Q: What does ML-r²SCAN give for Fe5Pt4Ga (space group P4/mmm)?
A: The lowest plasmon is 20.1 eV.

Task: estimate the ML-r²SCAN result for PtRuHf2 (space group Fm-3m, cubic).
Answer: lowest plasmon 13.1 eV

Task: estimate the ML-r²SCAN result for CuPd6Si2 (space group P-62m, hexagonal).
Answer: lowest plasmon 16.2 eV

Task: estimate the ML-r²SCAN result for TiGaGe (space group Cmcm).
Answer: lowest plasmon 16.9 eV

Q: What does ML-r²SCAN give for Ga3Sc2 (space group Fdd2, orthorhombic)?
A: The lowest plasmon is 14.4 eV.

Q: What does ML-r²SCAN give for La7Ga10Cu7Ge2Rh8 (space group C2/m, monoclinic)?
A: The lowest plasmon is 13.5 eV.

Q: What does ML-r²SCAN give for Cu48CoSc7Y14Sr2 (space group I4/mmm, tetragonal)?
A: The lowest plasmon is 12.6 eV.

Task: estimate the ML-r²SCAN result for V2YNi (space group P4/mmm).
Answer: lowest plasmon 13.5 eV

Task: estimate the ML-r²SCAN result for AgSr2B (space group Cmcm, orthorhombic).
Answer: lowest plasmon 7.8 eV

Task: estimate the ML-r²SCAN result for Ga2La3Si2 (space group C2/m, monoclinic).
Answer: lowest plasmon 13.1 eV

Task: estimate the ML-r²SCAN result for Pt3Al4Sc (space group P4/mmm, tetragonal).
Answer: lowest plasmon 17.3 eV

Task: estimate the ML-r2SCAN+rVV10 result for Ti2AsSe2 (space group R-3m, rhombohedral).
Answer: lowest plasmon 19.1 eV

Q: What does ML-r²SCAN give for W8PdInHf4C10 (space group P2/m, monoclinic)?
A: The lowest plasmon is 22.1 eV.

Task: estimate the ML-r²SCAN result for Hf2Zr3Sc5Zn5Ag5 (space group Cmmm).
Answer: lowest plasmon 13.1 eV

Q: What does ML-r2SCAN+rVV10 give for Zr2Sr3Sb3 (space group Cmcm, orthorhombic)?
A: The lowest plasmon is 13.3 eV.

Q: What does ML-r²SCAN give for Au3BiSn5In (space group Immm, orthorhombic)?
A: The lowest plasmon is 12.3 eV.

Task: estimate the ML-r²SCAN result for Ag3SrSe3 (space group R-3, rhombohedral).
Answer: lowest plasmon 0.9 eV

Task: estimate the ML-r²SCAN result for CsHgTl3 (space group I4mm).
Answer: lowest plasmon 7.9 eV

Task: estimate the ML-r²SCAN result for Sr3Ge5 (space group Cmcm, orthorhombic).
Answer: lowest plasmon 13.0 eV

Q: What does ML-r²SCAN give for ScBiTi2N (space group P4/mmm)?
A: The lowest plasmon is 15.9 eV.

Q: What does ML-r²SCAN give for Ta2CAs (space group P63/mmc)?
A: The lowest plasmon is 22.6 eV.

Q: What does ML-r²SCAN give for Tb5LaSbF (space group R3, rhombohedral)?
A: The lowest plasmon is 12.2 eV.

Task: estimate the ML-r²SCAN result for NbZr2Ge2 (space group P4/mbm, tetragonal).
Answer: lowest plasmon 18.5 eV

Task: estimate the ML-r²SCAN result for Ti2CoPt2CuZn2 (space group P-4m2).
Answer: lowest plasmon 14.1 eV

Q: What does ML-r²SCAN give for Mn3Ti2Zr3 (space group P63/mmc, hexagonal)?
A: The lowest plasmon is 13.5 eV.

Task: estimate the ML-r²SCAN result for La2FeAl3Ge4 (space group P-4m2).
Answer: lowest plasmon 14.8 eV

Task: estimate the ML-r²SCAN result for Ba53GeBi7Sb (space group P1, triclinic).
Answer: lowest plasmon 7.3 eV

Task: estimate the ML-r²SCAN result for LaGa2Ag (space group R-3m).
Answer: lowest plasmon 12.5 eV

Task: estimate the ML-r²SCAN result for Sn2O (space group P42/mnm, tetragonal).
Answer: lowest plasmon 11.8 eV

Task: estimate the ML-r²SCAN result for Ag4NiMg5 (space group P4/mmm, tetragonal).
Answer: lowest plasmon 9.0 eV

Q: What does ML-r²SCAN give for Ir3CuPr2Ca (space group P42/mnm, tetragonal)?
A: The lowest plasmon is 11.7 eV.

Task: estimate the ML-r²SCAN result for Pb7Pd8Ga21La2 (space group Cmcm, orthorhombic).
Answer: lowest plasmon 13.4 eV